# Predictions of a model fitted to DFT for materials that may not exist

formula, space group, functional, remark, result
LaYAl3, "I4mm, No. 107", ML-r2SCAN, -, net magnetic moment 0.001 μB/atom
AlH2SBr3, P21, ML-r²SCAN+rVV10, -, mean phonon frequency 462 cm-1
CuSi2BAs4, "I-42m, No. 121", ML-r²SCAN+rVV10, -, longitudinal sound speed 6.21 km/s
HfSc6Ge6, P6/mmm, ML-r2SCAN, "probably metallic, and in good metals electrons carry most of the heat", minimum lattice thermal conductivity 0.97 W/(m K)